Machine-learning estimates, not calculations

Task: estimate the ML-predicted r2SCAN+rVV10 result for Cu(111) (Fm-3m) on SrTl(111) (Pm-3m).
Answer: work of separation 1.9 J/m²

Q: What does ML-predicted r2SCAN+rVV10 give for Ni₂Si(101) (Pnma) on Ti(10-10) (P6₃/mmc)?
A: The work of separation is 4.7 J/m².